Estimated by a model fitted to DFT

Calculations on P-6m2 tungsten carbide (11-20) on Fm-3m yttrium antimonide (100) with ML-estimated r2SCAN+rVV10 yield a work of separation W_sep of 2.12 J m-2.